Estimates for ideal, clean interfaces

1. AlF$_{3}$(0001) on a NaBiO$_{3}$(0001) substrate: ML-r2SCAN+rVV10 work of separation 0.36 J/m^2